# Neural-network predictions for materials that may not exist

ML-r²SCAN run on NaLi4TaO5 (C2/m, no. 12), (100) surface plane, from the bulk band edges finished: ionization potential = 4.55 eV
ML-HSE run on CaZnS2 (I-42d), (102) surface, from the bulk band edges finished: ionization potential = 6.03 eV